Estimated by a model fitted to DFT

ML-HSE06 predicts that K on C's site next to interstitial F in 4H-SiC (remark: shallow levels aren't counted) has a ε(+4/+3) above the valence band maximum of 0.06 eV.

estimated HSE06 predicts that the nearest-neighbour pair of the Zn_Zr substitutional defect and an interstitial Li atom in monoclinic ZrO2 (remark: shallow levels aren't counted) has a ε(0/-1) referenced to the valence band edge of 0.99 eV.

ML-predicted HSE06 predicts that an extra Co atom between lattice sites immediately neighbouring Y on the Hf sublattice in monoclinic HfO2 (remark: shallow levels aren't counted) has a +2/+1 ionization level above the VBM of 1.57 eV.

ML-HSE06 gives a complex of F substituting for O and substitutional Na on the Si site at nearest-neighbour separation in α-quartz SiO2 an energy gain upon F_O(+1) + Na_Si(-2) → F_O–Na_Si(-1) of 4.42 eV.

surrogate HSE06 gives the first-neighbour pair formed by Nb occupying one Ga site and the B-on-Ga substitution in β-Ga2O3 (remark: shallow levels aren't counted) an energy of the +1/0 transition above the valence band top of 3.59 eV.